Estimates for ideal, clean interfaces

- AlTaO4(010) with a Ta(110) overlayer: ML-estimated r2SCAN+rVV10 (remark: this method failed a lab check: work of separation) work of separation 2.12 J/m²